Neural-network predictions for materials that may not exist (not calculations)

When a solid solution of silicon in nickel at a temperature of 900 K is calculated with ML-r²SCAN, the grain boundary segregation free energy is -0.38 eV.
We ran ML-r²SCAN on a solid solution of nickel in tantalum at a temperature of 400 K and found that its grain boundary segregation free energy is -1.27 eV.
When a solid solution of antimony in titanium at a temperature of 450 K is calculated with ML-r²SCAN, the grain boundary segregation free energy is -0.32 eV.
We ran ML-r²SCAN on a solid solution of bismuth in rhodium at a temperature of 750 K and found that its grain boundary segregation free energy is -0.92 eV.
When a solid solution of beryllium in platinum at a temperature of 750 K is calculated with ML-r²SCAN, the grain boundary segregation free energy is -0.37 eV.
When I in Cu at 750 K is calculated with ML-r²SCAN, the grain boundary segregation free energy is -1.27 eV.
When Au in Al at 500 K is calculated with ML-r²SCAN, the grain boundary segregation free energy is -0.45 eV.
When a solid solution of phosphorus in copper at a temperature of 700 K is calculated with ML-r²SCAN, the grain boundary segregation free energy is -0.85 eV.